Estimates for ideal, clean interfaces

Within surrogate r2SCAN+rVV10, orthorhombic LaRh(010) on tetragonal Ta2Ni(110) is found to have a work of separation (WoS) of 3.18 J m-2.

bcc Cs(111) on bcc Mo(110) was studied in surrogate r2SCAN+rVV10, where its work of separation (WoS) equals 0.77 J m-2.

Within surrogate r2SCAN+rVV10, cubic PtAl(110) on fluorite-type PrH2(110) is found to have a work of separation (WoS) of 2.37 J m-2.

Within surrogate r2SCAN+rVV10, the MgF2(110)–Os(0001) interface (remark: this method failed a lab check: a work of adhesion's change between two substrates) is found to have an interfacial cleavage energy of 0.71 J m-2.

cubic Ca(100) on hexagonal AuSn(0001) was studied in surrogate r2SCAN+rVV10, where its work of separation (WoS) equals 2.9 J m-2.

Within surrogate r2SCAN+rVV10, Fm-3m PaAs(100) on Pm-3m ThRh3(100) is found to have a work of separation (WoS) of 5.25 J m-2.

δ-Ni2Si(100) on tetragonal TeO2(110) was studied in surrogate r2SCAN+rVV10 (remark: this method failed a lab check: work of separation), where its work of separation (WoS) equals 1.62 J m-2.

Within surrogate r2SCAN+rVV10, α-Ti3AlC2(0001) on 1T'-MoTe2(001) is found to have a work of separation (WoS) of 2.26 J m-2.

Within surrogate r2SCAN+rVV10, Fd-3m Ge(100) on R-3m MgAl2Se4(0001) is found to have a work of separation (WoS) of 0.26 J m-2.

cubic SrMg(110) on orthorhombic Ba2ZnAs2(110) was studied in surrogate r2SCAN+rVV10 (remark: this method failed a lab check: work of separation), where its work of separation (WoS) equals 0.78 J m-2.

Within surrogate r2SCAN+rVV10, Fm-3m PrH2(111) on Pm-3m NdCd(111) is found to have a work of separation (WoS) of 1.55 J m-2.

tetragonal Nb4N5(100) on tetragonal PrOCl(001) was studied in surrogate r2SCAN+rVV10 (remark: this method failed a lab check: work of separation), where its work of separation (WoS) equals 0.65 J m-2.